Values estimated by a neural network (not calculations)

According to ML-r2SCAN+rVV10, WMo3Se4S4 (P-6m2) has an elastic constant (C13) of 11 GPa.